In0.1875Al0.1875Ga0.625P/gallium arsenide interface, strained to AlAs0.125P0.875 (001) | ML-HSE06 + spin-orbit coupling (remark: this method failed a lab check) | conduction band lineup (second layer measured from the first layer) 0.00 eV